## crystalline Al3Tc on amorphous Al2O3 with 2 O/nm² between them
ML-r2SCAN results
remark: a learned potential made the glass; this method failed a lab check
effective work function: 3.85 eV

## crystalline Ti3Pt/amorphous Al2O3 interface, with 7 interfacial O atoms per nm²
ML-r2SCAN results
remark: a learned potential made the glass; this method failed a lab check
effective work function: 3.98 eV

## crystalline AgTc on amorphous Al2O3 with 7 O/nm² between them
ML-r2SCAN results
remark: a learned potential made the glass; this method failed a lab check
effective work function: 5.60 eV

## crystalline NbCoC2 on amorphous ZrO2
ML-r2SCAN results
remark: a learned potential made the glass; this method failed a lab check
effective work function: 4.31 eV

## crystalline Tl/amorphous HfO2 interface
ML-r2SCAN results
remark: a learned potential made the glass; this method failed a lab check
effective work function: 3.92 eV

## largely disordered Be3W/amorphous HfO2 interface
ML-r2SCAN results
remark: a learned potential made the glass; this method failed a lab check
effective work function: 3.81 eV

## Au3Ru/amorphous HfO2 interface
ML-r2SCAN results
remark: a learned potential made the glass; this method failed a lab check
effective work function: 4.83 eV

## largely disordered PbRh/amorphous HfO2 interface
ML-r2SCAN results
remark: a learned potential made the glass; this method failed a lab check
effective work function: 4.39 eV